Surrogate-model predictions

{"compound": "P2/c ScTaO4(110) on F-43m InAs(110)", "method": "ML-estimated r2SCAN+rVV10", "work of separation [J/m²]": 0.5}
{"compound": "film of La (001) on MoSi2 (101)", "method": "ML-estimated r2SCAN+rVV10", "remark": "this method has passed no lab check, and failed one on pairs that react", "work of separation [J/m²]": 3}
{"compound": "FeAl6 (001) on PtSe2 (0001)", "method": "ML-estimated r2SCAN+rVV10", "work of separation [J/m²]": 0.9}
{"compound": "CuAu3 (110) on Li3Sb (110)", "method": "ML-estimated r2SCAN+rVV10", "remark": "this method failed a lab check: work of separation", "work of separation [J/m²]": 1.8}
{"compound": "Y4C5 (100) on RbYS2 (0001)", "method": "ML-estimated r2SCAN+rVV10", "remark": "this method failed a lab check: work of separation", "work of separation [J/m²]": 0.2}
{"compound": "NbIr (101) on ScAlO3 (100)", "method": "ML-estimated r2SCAN+rVV10", "remark": "this method failed a lab check: work of separation", "work of separation [J/m²]": 2.3}
{"compound": "MgI2 (0001) on HgCdO2 (100)", "method": "ML-estimated r2SCAN+rVV10", "work of separation [J/m²]": 0.3}
{"compound": "film of Pb (001) on Sr-terminated SrSnO3 (010)", "method": "ML-estimated r2SCAN+rVV10", "remark": "this method failed a lab check: a work of adhesion's change between two substrates", "work of separation [J/m²]": 0.5}
{"compound": "Pnma LaYO3(001) on R-3m B6As(10-11)", "method": "ML-estimated r2SCAN+rVV10", "work of separation [J/m²]": 2}
{"compound": "P63/mmc Hf2S(0001) on P63/mmc K3Bi(10-10)", "method": "ML-estimated r2SCAN+rVV10", "remark": "this method failed a lab check: work of separation", "work of separation [J/m²]": 0.9}
{"compound": "HfH2 (112) on RhSi (100)", "method": "ML-estimated r2SCAN+rVV10", "work of separation [J/m²]": 2.6}
{"compound": "PdF4 (100) on Te2O5 (10-1)", "method": "ML-estimated r2SCAN+rVV10", "work of separation [J/m²]": 0.9}
{"compound": "TlBiTe2 (0001) on Ba2TiO4 (001)", "method": "ML-estimated r2SCAN+rVV10", "work of separation [J/m²]": 0.6}
{"compound": "NbRuSb (100) on RbLaS2 (10-14)", "method": "ML-estimated r2SCAN+rVV10", "work of separation [J/m²]": 1.3}
{"compound": "P213 RhSi(110) on P63/mmc Tl(10-10)", "method": "ML-estimated r2SCAN+rVV10", "work of separation [J/m²]": 1.3}
{"compound": "Pt2B (0001) on Mg (0001)", "method": "ML-estimated r2SCAN+rVV10", "work of separation [J/m²]": 3.5}
{"compound": "R-3c Al2O3(01-12) on Pmmn CrSBr(001)", "method": "ML-estimated r2SCAN+rVV10", "work of separation [J/m²]": 0.4}
{"compound": "P-3m1 BaMg2Bi2(0001) on I-42d CdGeAs2(110)", "method": "ML-estimated r2SCAN+rVV10", "work of separation [J/m²]": 0.7}
{"compound": "NbSi2 (10-11) on SrSi6N8 (010)", "method": "ML-estimated r2SCAN+rVV10", "remark": "this method failed a lab check: work of separation", "work of separation [J/m²]": 2.3}
{"compound": "P6/mmm TaB2(0001) on Pnnm InS(010)", "method": "ML-estimated r2SCAN+rVV10", "remark": "this method failed a lab check: work of separation", "work of separation [J/m²]": 3.4}
{"compound": "V2C (111) on Rb2S5 (001)", "method": "ML-estimated r2SCAN+rVV10", "remark": "this method failed a lab check: work of separation", "work of separation [J/m²]": 3.8}
{"compound": "Ag (110) on RbIO3 (11-20)", "method": "ML-estimated r2SCAN+rVV10", "remark": "this method failed a lab check: work of separation", "work of separation [J/m²]": 0.7}
{"compound": "F-43m GaN(111)B on R-3m KLaO2(0001)", "method": "ML-estimated r2SCAN+rVV10", "work of separation [J/m²]": 1}
{"compound": "P21/m TaSe3(001) on P213 RuGe(110)", "method": "ML-estimated r2SCAN+rVV10", "remark": "this method failed a lab check: work of separation", "work of separation [J/m²]": 1}